Surrogate-model predictions

K(110) on NaCl(110) (rock salt structure) was studied in ML-r2SCAN+rVV10 (remark: this method failed a lab check: a work of adhesion's change between two substrates), where its interfacial cleavage energy equals 0.36 J m⁻².

Within ML-r2SCAN+rVV10, Fddd TiSi2(010) on Fm-3m Cs2PbCl6(111) (remark: this method failed a lab check: work of separation) is found to have a work of separation (WoS) of 1.42 J m⁻².